# Approximate values from a learned model for known or invented materials

At the ML-r2SCAN+rVV10 level, TiSbTe$_{4}$ (space group P3, trigonal) shows a reflectance at 633 nm of 41.4 %.

According to ML-r2SCAN, Zn$_{6}$VHf$_{2}$ (space group C2/m, monoclinic) has a reflectance at 633 nm of 55.9 %.

At the ML-r2SCAN level, Al$_{6}$CuCa$_{2}$ (space group C2/m, monoclinic) shows a reflectance at 633 nm of 65.2 %.

According to ML-r2SCAN, W$_{4}$ScSi$_{10}$ (space group I4/mmm, tetragonal) has a reflectance at 633 nm of 43.5 %.

According to ML-r2SCAN, CuAg$_{5}$F$_{6}$ (space group P$\bar{1}$, triclinic) has a reflectance at 633 nm of 19.2 %.

According to ML-r2SCAN, Fe$_{2}$NdP$_{2}$ (space group Amm2, orthorhombic) has a reflectance at 633 nm of 49.2 %.

At the ML-r2SCAN level, MoIn4Zn (space group F-43m) shows a reflectance at 633 nm of 54.7 %.

According to ML-r2SCAN, NiMn$_{5}$ (space group Cmmm, orthorhombic) has a reflectance at 633 nm of 52.2 %.

At the ML-r2SCAN level, ordered Al$_{3}$Si$_{0.5}$Sn$_{0.5}$ (space group R$\bar{3}$m, rhombohedral) shows a reflectance at 633 nm of 84.4 %.

At the ML-r2SCAN level, ZnCu$_{4}$La$_{2}$Si$_{3}$ (space group P$\bar{4}$m2, tetragonal) shows a reflectance at 633 nm of 47.0 %.

At the ML-r2SCAN level, Ti6NbRh5 (space group Immm) shows a reflectance at 633 nm of 64.2 %.

At the ML-r2SCAN level, Sn$_{6}$Mn$_{4}$Hf (space group I$\bar{4}$2m, tetragonal) shows a reflectance at 633 nm of 57.6 %.

At the ML-r2SCAN level, IrPt3Sn4 (space group P-3m1) shows a reflectance at 633 nm of 56.5 %.

At the ML-r2SCAN level, YDy$_{16}$Pm$_{47}$ (space group Cm, monoclinic) shows a reflectance at 633 nm of 59.6 %.

According to ML-r2SCAN, Al$_{2}$IrCo (space group Fm$\bar{3}$m, cubic) has a reflectance at 633 nm of 53.4 %.

According to ML-r2SCAN, Al$_{3}$RhTa$_{2}$ (space group P6$_{3}$/mmc, hexagonal) has a reflectance at 633 nm of 51.8 %.

At the ML-r2SCAN level, Hf4AgAu (space group P4/mcc) shows a reflectance at 633 nm of 58.2 %.

At the ML-r2SCAN level, SnIn$_{2}$Mg$_{6}$ (space group P4$_{2}$/mnm, tetragonal) shows a reflectance at 633 nm of 85.0 %.

At the ML-r2SCAN level, ZrPd$_{3}$Zn$_{2}$ (space group P$\bar{3}$m1, trigonal) shows a reflectance at 633 nm of 49.7 %.

According to ML-r2SCAN, ZnCuLa$_{2}$As (space group P4/mmm, tetragonal) has a reflectance at 633 nm of 48.6 %.

At the ML-r2SCAN level, V6MoCo (space group Amm2) shows a reflectance at 633 nm of 62.7 %.

According to ML-r2SCAN+rVV10, Y8N3PS3 (space group R-3m) has a reflectance at 633 nm of 31.6 %.

At the ML-r2SCAN level, Rh5Cu7 (space group Immm) shows a reflectance at 633 nm of 71.9 %.

At the ML-r2SCAN level, Ag$_{3}$TaMg$_{10}$ (space group Pmm2, orthorhombic) shows a reflectance at 633 nm of 72.2 %.